Surrogate-model predictions

bixbyite In2O3, Zn_In-V_In pair by ML-predicted HSE06 → binding energy (positive if they attract) (Zn_In(-1) + v_In(0) → Zn_In–v_In(-1)) 0.5 eV